Surrogate-model predictions

Within ML-estimated r2SCAN+rVV10, L12 Ni3Si(111)/rhombohedral In6WO12(0001) (remark: this method failed a lab check: work of separation) is found to have a W_sep of 1.3 J/m².
Within ML-estimated r2SCAN+rVV10, Zr(0001) on Hf-ended SrHfO3(101) (orthorhombic perovskite structure) (remark: this method failed a lab check: a work of adhesion's change between two substrates) is found to have a W_sep of 1.99 J/m².
Within ML-estimated r2SCAN+rVV10, cubic ScAl3(100)/cubic TiCoSb(110) (remark: this method failed a lab check: work of separation) is found to have a W_sep of 2.59 J/m².
tetragonal Pd4S(001)/α-Pt2Si(100) was studied in ML-estimated r2SCAN+rVV10, where its W_sep equals 3.42 J/m².
cubic CoAl(110)/monoclinic TaSb2(10-1) was studied in ML-estimated r2SCAN+rVV10, where its W_sep equals 1.78 J/m².
Within ML-estimated r2SCAN+rVV10, Fm-3m Co2MnGa(110) on P6/mmm YB2(10-11) is found to have a W_sep of 3.23 J/m².
orthorhombic AuSn4(001)/hexagonal NbN(10-10) was studied in ML-estimated r2SCAN+rVV10, where its W_sep equals 0.9 J/m².
Within ML-estimated r2SCAN+rVV10, cubic Nb3Sn(110)/A15 Nb3Au(110) is found to have a W_sep of 5.29 J/m².
Fm-3m Pb(100) on R-3m GaGeTe(0001) was studied in ML-estimated r2SCAN+rVV10 (remark: this method failed a lab check: work of separation), where its W_sep equals 0.34 J/m².
Within ML-estimated r2SCAN+rVV10, rutile RuO2(100)/tetragonal Ba2SnO4(001) (remark: this method failed a lab check: work of separation) is found to have a W_sep of 0.55 J/m².
Within ML-estimated r2SCAN+rVV10, B2 YAg(110)/trigonal SiO2(10-10) (remark: this method failed a lab check: work of separation) is found to have a W_sep of 3.36 J/m².
orthorhombic Zr2Se(010)/rhombohedral LiPb(10-11) was studied in ML-estimated r2SCAN+rVV10, where its W_sep equals 1.69 J/m².